Predictions of a model fitted to DFT for possibly hypothetical materials.

amorphous Hf54Al37Si9 oxide | ML-r2SCAN (remark: a learned potential made the glass) | static relative permittivity ε_r 13.7